ML-r²SCAN gives La2PdGaO6 (P21/c) a predicted band gap of 0.51 eV.